Formula	Symmetry	Theory	Remark	Result
LaMg2(111)/PbS(111)	-	ML-r2SCAN+rVV10 with HSE06 band edges	this method failed a lab check	n-type barrier height -0.32 eV
(331) Mg2Ir6Ga surface	Fm-3m, No. 225	ML-GGA-PBEsol	-	γ_surf 2.09 J m-2
Ni(001)/CuAl2-type W2B(101)	-	ML-r2SCAN+rVV10	this method failed a lab check	separation work 5.21 J m-2
(20-1) Ni6RhGe surface	C2/m, No. 12	ML-r²SCAN	-	electron work function 4.72 eV